Learned estimates of DFT results for possibly hypothetical materials (not simulated directly)

ML-r²SCAN predicts that tetragonal Ba₄Al₃Bi (I4/mmm) has an estimated energy band gap of 0.00 eV.

ML-r²SCAN gives Nb9ThN10 (P4/m) an estimated energy band gap of 0.00 eV.